Ag(111)/monolayer SnSe junction; ML-r2SCAN+rVV10; energy per unit area to separate the interface into unrelaxed slabs 0.88 J m-2
amorphous Al44Ge44Y12 oxide; ML-r2SCAN with HSE06's shift (remark: a learned potential made the glass; this method failed a lab check); predicted band gap energy by the Tauc method 4.77 eV
cubic Mg7Nb8Sn2Ru14Pt9 (space group Fm-3m); ML-r²SCAN; shear modulus 99 GPa
ZnMn2Sc6O12 (space group P-3); ML-r²SCAN; hole effective mass mh* 14.4 mₑ
orthorhombic HfPtZn2 (space group Cmcm), (100) surface plane; ML-RPBE; adsorption energy of atomic oxygen at the GGA-RPBE level -1.71 eV
monoclinic CrFe3Sn3B4O15 (space group P2_1); ML-r2SCAN+U+rVV10; shear modulus 42.5 GPa
film of Ta5B6(010) (Cmmm) on CsCuO(110) (Cmcm); ML-r2SCAN+rVV10 with HSE06 band edges (remark: this method failed a lab check); electron Schottky barrier 1.58 eV
PbTiO3–Ba0.5Sr0.5TiO3 heterointerface, coherently strained to (001)-oriented AgNbO3; an ML model of a dielectric-dependent hybrid + spin-orbit coupling (remark: this method failed a lab check); hole barrier from PbTiO3 into Ba0.5Sr0.5TiO3 0.84 eV
rhombohedral Ga3AlO6 (space group R-3), Mg_Al center; ML-DD-RSH-CAM (remark: further charges may be stable); (0/+1) level relative to the valence band maximum 1.34 eV
Li3N (space group P63/mmc), (10-11) surface, from the bulk band edges; ML-HSE06; valence band maximum below the vacuum level 2.92 eV
triclinic NaHoCl4 (space group P-1); ML-r2SCAN+rVV10; shear modulus 12.4 GPa
WSi2(110)/monolayer ZrSe2 junction; ML-r2SCAN+rVV10; energy per unit area to separate the interface into unrelaxed slabs 0.95 J m-2
cubic GeSc2O4 (space group Fd-3m); ML-HSE06; optical permittivity ε_opt 4.70
orthorhombic YAlSe3 (space group Pnma), Al–Y antisite pair, charge: 0; ML-r²SCAN; total energy change on exchanging the positions of two nearby atoms 1.98 eV
Mo3(AsO4)4 (space group P21/c); ML-r2SCAN+U; me* 8.5 mₑ
monolayer SnS on PdTe2; ML-r2SCAN+rVV10 with HSE06 band edges (remark: this method failed a lab check); electron Schottky barrier 1.31 eV
monoclinic V4P3 (space group C2/m); ML-r2SCAN+rVV10 (remark: without LO-TO splitting); ω_max(Γ) 445 cm^-1
SnS(100) (Pnma)/ZrO2(100) (Pca2_1) heterojunction; ML-r2SCAN+rVV10 with HSE06 band edges; hole barrier from SnS into ZrO2 3.39 eV
monoclinic KNa5AlAs3 (space group P2_1/c); ML-r²SCAN; predicted band-gap energy 1.16 eV
ZrN(100)/monolayer MoS2 junction; ML-r2SCAN+rVV10 with HSE06 band edges (remark: this method failed a lab check); electron Schottky barrier 0.23 eV
orthorhombic BaDy2NiO5 (space group Immm); ML-HSE06; optical permittivity ε_opt 4.11
triclinic NaSi2RuO7 (space group P-1); ML-r²SCAN (remark: without LO-TO splitting); ω_max(Γ) 1073 cm^-1
monoclinic Rb2K2ZrPo4 (space group C2/c); ML-r²SCAN; me* 1.69 mₑ
Li4Al3Si3S12I (space group P-43n); ML-HSE06; optical permittivity ε_opt 3.86